Approximate values from a learned model for materials that may not exist.

TaS$_2$/single-layer MoSe$_2$ by ML-r²SCAN+rVV10 with HSE06 band edges (remark: this method failed a lab check) → electron barrier 1.77 eV
K3Tb2Br9 (R-3c) by ML-r²SCAN and r²SCAN+rVV10 → static dielectric constant 7.2